Machine-learning estimates, not calculations

ML-r2SCAN+rVV10 run on Pt₂Te₃(0001) on top of SrZnO₂(001) (remark: this method failed a lab check: work of separation) finished: W_sep = 0.55 J m-2
ML-r2SCAN+rVV10 run on P63/mmc Co(0001) on Pnnm InS(010) (remark: this method failed a lab check: work of separation) finished: W_sep = 2.51 J m-2
ML-r2SCAN+rVV10 run on Sr₂Nb₅O₉(001) on top of LaPb₃(110) finished: W_sep = 1.33 J m-2
ML-r2SCAN+rVV10 run on MgCl₂(0001) on top of Ge₂Sb₂Te₅(0001) finished: W_sep = 0.19 J m-2
ML-r2SCAN+rVV10 run on MgF₂(110) on top of BaPbO₃(121) finished: W_sep = 0.8 J m-2
ML-r2SCAN+rVV10 run on InGaAs₂(100) [zincblende (110)] on top of AgCoO₂(101̄0) finished: W_sep = 0.95 J m-2
ML-r2SCAN+rVV10 run on Fm-3m ScB12(110) on P63/mmc Cr2AlC(0001) finished: W_sep = 5.14 J m-2
ML-r2SCAN+rVV10 run on ScPt(110) on top of NdSe(100) finished: W_sep = 1.41 J m-2
ML-r2SCAN+rVV10 run on Fm-3m YSe(100) on P6/mmm LaZn5(10-10) finished: W_sep = 1.46 J m-2
ML-r2SCAN+rVV10 run on Zr(0001) on top of LaCd(100) finished: W_sep = 2.31 J m-2
ML-r2SCAN+rVV10 run on I41/amd Sn(101) on P42/mnm MgH2(110) (remark: this method failed a lab check: work of separation) finished: W_sep = 0.54 J m-2
ML-r2SCAN+rVV10 run on ScSi(111) on top of Hf₃Te₂(001) finished: W_sep = 0.6 J m-2
ML-r2SCAN+rVV10 run on AlP(111)A on top of cubic ZnS(111)B finished: W_sep = 2.36 J m-2
ML-r2SCAN+rVV10 run on PtIn₂(111) on top of Gd₂BiO₂(101) finished: W_sep = 1.02 J m-2
ML-r2SCAN+rVV10 run on P-3m1 PdTe2(0001) on P63/mmc MoS2(0001) (remark: this method failed a lab check: work of separation) finished: W_sep = 0.32 J m-2
ML-r2SCAN+rVV10 run on MgI₂(0001) on top of cubic ZrO₂(110) finished: W_sep = 0.42 J m-2
ML-r2SCAN+rVV10 run on ZrB₂(101̄1) on top of Y₂BiO₂(101) finished: W_sep = 1.44 J m-2
ML-r2SCAN+rVV10 run on Pmmn Cu3Al(021) on P4/mmm TiAlN2(110) [rock salt (100)] finished: W_sep = 1.61 J m-2
ML-r2SCAN+rVV10 run on ZnO(112̄0) on top of LaTaO₄(100) finished: W_sep = 1.07 J m-2
ML-r2SCAN+rVV10 run on SrAg₅(0001) on top of Hf(0001) finished: W_sep = 3.14 J m-2
ML-r2SCAN+rVV10 run on TmIn₃(110) on top of LuIr₂(111) finished: W_sep = 3.32 J m-2
ML-r2SCAN+rVV10 run on P63/mmc Re(10-10) on I4/mcm Mo2B(211) finished: W_sep = 5.37 J m-2
ML-r2SCAN+rVV10 run on P-4m2 AlInP2(100) [zincblende (110)] on Pn-3m Ag2O(110) finished: W_sep = 2.04 J m-2
ML-r2SCAN+rVV10 run on Zr(0001) on top of Cu₂HgGeS₄(103) (remark: this method failed a lab check: work of separation) finished: W_sep = 3.55 J m-2
ML-r2SCAN+rVV10 run on P63/mmc Lu(0001) on Fd-3m Fe3O4(110) finished: W_sep = 3.81 J m-2
ML-r2SCAN+rVV10 run on HfSi₂(021) on top of HoHg(110) finished: W_sep = 2.39 J m-2
ML-r2SCAN+rVV10 run on Hf₂Te(001) on top of NbRu(101) finished: W_sep = 2.48 J m-2
ML-r2SCAN+rVV10 run on Ti(0001) on top of KErS₂(0001) (remark: this method failed a lab check: work of separation) finished: W_sep = 0.4 J m-2
ML-r2SCAN+rVV10 run on LaGa₂(101̄1) on top of β-Co(111) finished: W_sep = 2.84 J m-2
ML-r2SCAN+rVV10 run on Nb(110)/ThO₂(110) (remark: this method failed a lab check: a work of adhesion's change between two substrates) finished: W_sep = 1.39 J m-2
ML-r2SCAN+rVV10 run on TiGa₃(101) on top of MoN(112̄0) finished: W_sep = 3.24 J m-2
ML-r2SCAN+rVV10 run on Os(101̄1) on top of Nb₂C(100) finished: W_sep = 5.06 J m-2